compound	symmetry	system	method	remark	result
Sn₂Sb₃Ru₃Au	C2/m	-	ML-r²SCAN	-	bulk elastic modulus 134 GPa
Al₆SiTe₃O₂₀	Cmmm	-	ML-r²SCAN	-	bulk elastic modulus 230 GPa
a-Zr₀.₅₃C₀.₀₇H₀.₄ (2.213 g/cm3)	-	-	ML-r²SCAN+rVV10	a learned potential made the glass	E 111 GPa
Sb₃Be/a-ZrO₂ gate stack, with 4.5 O/nm² at the interface	-	-	ML-r²SCAN	a learned potential made the glass; this method failed a lab check	effective work function 4.26 eV
Ga(010)/WO₃(1̄01) (monoclinic tungsten trioxide structure) stack	-	-	ML-r²SCAN+rVV10 with HSE06 band edges	-	electron barrier height -0.12 eV
BaSrCuZn	R3m	neutral Cu vacancy defect (VCu), Cu-rich regime	ML-r²SCAN+rVV10	-	energy of formation 0.34 eV
NiAs(101̄0) on a Sm₂O₂S(011̄1) substrate	-	-	ML-r²SCAN+rVV10 with HSE06 band edges	this method failed a lab check; 4f levels left out	electron barrier height 1.98 eV
Sr3Sc2O5Te	P4/mmm	-	ML-r²SCAN	-	hole effective mass 0.77 mₑ
AlCd₂HgF₉	P3̄1m	-	ML-r²SCAN	-	static relative permittivity 8.0
Ba2NbMoN5	Cmc21	-	ML-r²SCAN and r²SCAN+rVV10	-	optical dielectric constant 6.75
Sc₁₁Ga₁₁Fe₂O₃₆ (1 1 1) surface	C2/m	-	ML-r²SCAN+rVV10	-	surface energy 1.52 J m⁻²
GeTeSe	I2₁2₁2₁	absolute temperature 300 K	ML-r²SCAN+rVV10	-	lattice thermal conductivity κ_l in the absence of isotopic disorder 1.87 W/(m K)
Sn (tin)	I4₁/amd	dilute solid solution of arsenic	ML-r²SCAN	-	ΔH_sol (elemental solute reference) 0.23 eV
Al₃Os/a-Al₂O₃ gate stack	-	-	ML-r²SCAN	a learned potential made the glass	work of separation with slabs frozen at the interface geometry 1.77 J m⁻²
Pb₀.₅Sr₀.₅SnO₃–Sr₀.₅Pb₀.₅Zr₀.₇₅Ti₀.₂₅O₃ heterointerface (substrate: SrTiO₃(001))	-	-	an ML model of a dielectric-dependent hybrid+SOC	this method failed a lab check	band offset VBM(Sr₀.₅Pb₀.₅SnO₃) − VBM(Sr₀.₅Pb₀.₅Zr₀.₇₅Ti₀.₂₅O₃) -0.33 eV
PtSb/4H-SiC(0001)	-	-	ML-r²SCAN with HSE06 band edges	this method failed a lab check	electron barrier height 1.59 eV
a-Ga₀.₀₆As₀.₃₈Te₀.₄₃Se₀.₁₃	-	-	ML-HSE06	a learned potential made the glass	estimated E_g excluding tail states 1.48 eV
Nb₆C₅/CdTe(110)	-	-	ML-r²SCAN with HSE06 band edges	this method failed a lab check	electron barrier height 0.04 eV
Ir₂P/6H-SiC(0001)	-	-	ML-r²SCAN with HSE06 band edges	this method failed a lab check	electron barrier height 1.38 eV
amorphous Al52Si28La20 oxide	-	-	an ML model of a learned potential	-	density 3.53 g/cm3
Fm-3m Rh(110) on P63/mmc Ti2AlC(0001)	-	-	ML-r²SCAN+rVV10	this method failed a lab check	separation work 5.76 J m⁻²
amorphous Zr41P24B19Sr16 oxide	-	-	ML-r²SCAN+rVV10	a learned potential made the glass	E 74 GPa
a-B₀.₅₉Al₀.₁₈Si₀.₁₆Ba₀.₀₇O₁.₅₄₅	-	-	ML-r²SCAN	a learned potential made the glass	static relative permittivity ε_r 5.05
K₁₄PbSe₁₇	F4̄3m	-	ML-r²SCAN	-	shear modulus G 8.8 GPa